Estimated by a model fitted to DFT

ML-estimated HSE06 run on diamond cubic Si (space group Fd-3m), complex of C at a Si site and interstitial Mn finished: neutral binding energy = 0.19 eV
ML-estimated HSE06 run on InP, mobile interstitial Pt, q = +2, zinc-blende finished: hopping barrier for long-range diffusion = 1.05 eV
ML-estimated HSE06 run on rock-salt MgO, Na in place of one Mg atom next to substitutional P on the Mg sublattice finished: charge-neutral pair binding energy = 5.66 eV
ML-predicted HSE06 run on β-Ga2O3 (space group C2/m), one Mo atom in place of a host Ga atom and the O interstitial side by side (remark: shallow levels aren't counted) finished: (0/-1) level measured from the valence band maximum = 3.08 eV